Estimates, from a fitted model

For each compound: ML-estimated hardness [GPa]; ML-estimated α_L [10⁻⁶/K]; ML-estimated thermal conductivity [W/(m K)]
NaB 3.6, 27.6, 24.7
Cs<sub>2</sub>Na<sub>2</sub>Fe<sub>2</sub>S<sub>5</sub> 1.4, 23.8, 1.39
Y<sub>2</sub>GeO 6.4, 11.9, 5.7
Ru<sub>0.89</sub>Os<sub>0.08</sub>Ir<sub>0.0297</sub>Pd<sub>0.0003</sub>As<sub>2</sub> 10, 8.2, 10.5
Gd<sub>1.98</sub>Ce<sub>0.02</sub>Sn<sub>2</sub>O<sub>7</sub> 13, 7.8, 2.84
Cu2AlRh 4.9, 12.7, 73
Pt<sub>6</sub>C<sub>5</sub> 8, 8.2, 16.5
Co0.15Ni0.87O2 10, 10.3, 10.9
Ag<sub>2</sub>Sn 1.9, 23.2, 54
Y<sub>2</sub>MnGa<sub>6</sub> 3.9, 16.1, 19.8
TeAuP 3.1, 13.1, 2.12
YCu3O3 4.1, 10.0, 1.60
MnSe<sub>12</sub> 0.8, 27.5, 1.24
Al<sub>2</sub>B 6.0, 14.0, 164
Y<sub>2</sub>ZnRuO<sub>6</sub> 11, 9.2, 2.82
Na<sub>2</sub>RhH<sub>2</sub> 2.1, 29.2, 19.7
HO<sub>0.288</sub>N<sub>0.672</sub> 0.57, 33.6, 2.48
CaSi<sub>4</sub> 7.0, 9.4, 17.9
V4SnS8 4.7, 12.9, 2.03
sodium hexafluorocobaltate(III) 2.6, 25.4, 2.30
I4/mcm Ag5S3 0.37, 21.4, 0.410
tetragonal Hf<sub>3</sub>Sn (P4<sub>2</sub>/n) 5.1, 9.0, 8.8
Fe4InSb3 3.7, 16.1, 5.7
Nb<sub>0.5</sub>Ta<sub>0.5</sub>Re<sub>2</sub> 10, 6.0, 13.6
W<sub>5</sub>S<sub>6</sub> 5.0, 9.7, 6.6
TaNbFeMoW 7.9, 6.6, 25.7
hexagonal Nb<sub>2</sub>AlN (P6<sub>3</sub>/mmc) 4.7, 8.4, 24.1
Ti0.95Sn0.05O2 8, 7.3, 5.8
Fe<sub>0.05</sub>Os<sub>0.95</sub>O<sub>2</sub> 17, 4.7, 31.9
K<sub>1.25</sub>Bi<sub>5.4375</sub>Sb<sub>1.8125</sub>Pb<sub>3.5</sub>Se<sub>15</sub> 0.72, 17.4, 0.55
CaGa6 3.6, 17.8, 20.6
KSrDyTe<sub>3</sub> 1.2, 18.6, 1.26